Estimates only: a machine-learned model predicted what each named method would give, and no value below is a calculation or measurement. Some random noise has been added.

Applied to the Pd (fcc)/Si(110) interface with Al occupying one Si site (remark: an idealized interface), surrogate DFT (r2SCAN) gives the bulk-to-interface transfer energy (dopant energy at the best interface site minus that in the semiconductor) as -1.5 eV.
Using surrogate hybrid DFT (HSE06), we find that the incremental binding energy (separate cluster and interstitial minus the combined complex, all neutral) for an interstitial Ni atom bound to the Se2V complex in diamond cubic silicon (Fd-3m) is about 2.1 eV.
At the surrogate DFT (r2SCAN) level, the work of separation (relaxed separated slabs minus the joined interface, per unit area, with the impurity on its preferred side) for the In(101)/N-terminated tungsten carbide-structured TaN(0001) interface after the addition of C at an areal density of 3.0 nm^-2 (remark: not checked against measurements) is 1.8 J/m².
The best-site segregation energy obtained with surrogate DFT (r2SCAN) for the Al interstitial at the interface of a-HfO1.22N0.52 on SiGe(001) (remark: an idealized interface; a learned potential made the glass) is -4.17 eV.
The binding energy Eb (neutral pair from neutral constituents, > 0 is attractive) for H on O's site next to interstitial Hf in wurtzite BeO (P63mc), according to surrogate hybrid DFT (HSE06), is 1.42 eV.
Based on surrogate hybrid DFT (HSE06), the interstitial trapping energy (energy before capture minus energy after, neutral charge states throughout) for the complex formed when an interstitial F atom joins a vacancy with one Mg on neighbouring lattice sites in α-germanium is estimated at about 2.42 eV.
In the case of the Ca_Te substitutional defect with a single Cl adatom as its nearest neighbour in single-layer MoTe2 (remark: all defects neutral), the pair binding energy from surrogate hybrid DFT (HSE06) is 2.4 eV.
Surrogate hybrid DFT (HSE06) E_bind (neutral defects, energy released on pairing) for F on Te's site next to In on Zn's site in ZnTe (F-43m): about 0.6 eV.
Here the binding energy E_b (positive = bound) for neutral pair from neutral constituents for a Sr–As defect pair (Sr_{Ge}–As_{Ge}) in Ge is given by surrogate hybrid DFT (HSE06) as 2.0 eV.
The surrogate hybrid DFT (HSE06) functional places the trapping energy (energy released when the neutral cluster binds one more neutral interstitial) for the complex formed when a single Cr interstitial joins a dopant-vacancy complex of composition TeV in diamond cubic silicon at 2.98 eV.
In the case of the defect in diamond cubic silicon made by adding an interstitial Au atom to a vacancy whose nearest neighbours include two Be, the trap binding energy (last interstitial only, all species neutral, positive if trapped) from surrogate hybrid DFT (HSE06) is about 5.0 eV.
In the case of a vacancy of As next to S on As's site in zinc-blende AlAs (F-43m), the binding energy (positive if they attract) (between neutral defects) from surrogate hybrid DFT (HSE06) is 1.06 eV.
The table lists the surrogate hybrid DFT (HSE06) binding energy E$_b$ (positive = bound) for neutral defects for B-site In paired with a Zn interstitial in cubic AsB as 0.7 eV.
Surrogate DFT (r2SCAN) puts the relaxed work of adhesion for the Ru(0001)/LiAlO2(100) interface after the addition of 13.5 S atoms per square nanometre (remark: not checked against measurements) at 0.1 J/m².
Note on a Ga_Ge-Sb_Ge pair in germanium (Ge): binding energy (neutral defects, energy cost of separating the pair) with surrogate hybrid DFT (HSE06) is about 1.0 eV.
For reference, the surrogate DFT (r2SCAN) segregation energy per atom (most stable interface position minus a position inside the semiconductor) for a single Hf interstitial in the interfacial region of a-Ga0.9Al0.1O1.5/Si(001) (remark: an idealized interface; a learned potential made the glass) is -3.04 eV.
The surrogate hybrid DFT (HSE06) value of the complex binding energy for neutral defects (> 0 is attractive) for the Pt_Ge–Au_i pair in Ge is about 1.1 eV.
The predicted minimum segregation energy (interface minus semiconductor interior, at the most favourable site) for an interface between Zr2Rh and Ge(111) containing the O interstitial (remark: an idealized interface), using surrogate DFT (r2SCAN), is -2.4 eV.
